Estimates, from a fitted model

Columns: ML-estimated atomic volume [Å³]; ML-estimated modulus of compression [GPa]
NiH8I2N2O10 is 11.11 21.4
BRbC2F8 is 14.69 8.2
AsS8Br5N6 is 23.6 10.8
Rh3Pt is 14.05 271
As3ClO4F8 is 15.10 16.1
SmSb0.68Te1.32 is 29.5 61
BaH4Cr6N2O5 is 10.04 117
Ti0.97V0.03Te2 is 26.5 29.1
SnHo3O is 21.3 94
Ni3P0.5As1.5 is 12.64 158
CaCeO3 is 14.64 120
EuTePO7 is 13.44 87
FeAsH3CO7 is 10.24 50
Sm2BBr [P63/mmc] is 23.3 64
Nd2Te7I2O17 is 17.77 39.7
Yb5Cs3Te4H8S24 is 22.6 24.0
RbNaBeF4 is 14.60 31.5
PdPtB2O6 is 9.92 158
CdSiF6 is 12.80 19.2
ScInZn2 is 18.30 79
Nb3IO7 is 15.74 80
NiK2H6 is 13.76 15.3
AlCs2Ba2P3O12 is 16.42 46.1
LuS0.994O0.006 is 19.01 113
Cd3Al3TaGe2Se14 is 26.0 36.8
CdCePO is 19.59 86
CoZrSi6H5Cl4O2 is 18.49 18.8
Ni2ScB2Ge is 11.39 177
H9IrC5SNO2 [#4] is 10.25 15.2
Mn2Pb2Se2O11 is 13.55 70
TaNaCsOF5 is 17.18 25.3
SrNiZn is 22.1 47.3